These calculated values have been blurred a little, so none is exact

Q: What does approximate r2SCAN give for F_int^+1 in anatase TiO2 (remark: At the highest saddle the closed shell isn't the lowest electronic state)?
A: The energy barrier for diffusion (excluding formation) (within the (0 0 1) plane) is 3.23 eV.